Estimates, from a fitted model

# ML-estimated E_g [eV]; ML-estimated volume per atom [Å³]; ML-estimated thermal conductivity κ [W/(m K)]
Eu₂Zn₂Se₂O₃: 1.88 16.98 2.94
K0.65Bi0.45O0.2Cl1.8: 2.89 28.7 0.391
MnTiO₀.₁₉S₂.₈₁: 0.87 18.16 1.58
Ba₃Sm₂P₄Se₁₆: 2.19 28.3 0.71
Si₀.₈₅C₀.₁₅ (space group #227): 0.86 16.62 34.5
YPSe₄: 1.94 26.4 1.99
TbTlS₁.₈O₀.₂: 1.99 25.1 0.91
Pb₃MgTa₂O₉: 3.68 13.38 1.46
Al₀.₇₆Ga₀.₂₄N: 5.22 10.67 30.9
Cs₂MgGe₃Te₄.₈Se₃.₂ (space group #19): 1.26 34.5 0.53
BaFe₂S₄: 0.79 22.6 2.48
Nd₂Ir₁.₈Sn₀.₂O₇: 0.28 12.61 2.81
Ca₃MnNb₂S₀.₃₆O₈.₆₄: 2.26 12.64 1.79
Ba₃Tb₂Br₂O₅ (space group #139): 4.65 21.2 1.64
Cu₅S₂(AsS₄)₂: 1.53 19.56 2.20
CdSe₀.₉S₀.₁: 1.74 27.6 3.92
BaSb₄O₈: 2.93 16.99 1.71
Cs₁.₈In₀.₂PtCl₆ (space group #225): 2.14 29.2 0.66
SrHfSe₃: 1.51 25.8 0.96
SrZn₂As₁.₄P₀.₆: 1.28 21.9 3.23
Gd₂NiMoO₆: 1.00 11.82 3.14
GaSn₂.₃Sb₀.₇Te₄: 0.37 30.6 0.98
ZnCuTe₂PbS: 0.62 25.7 0.76
YBr₀.₂₅Cl₀.₇₅O: 5.98 17.77 3.45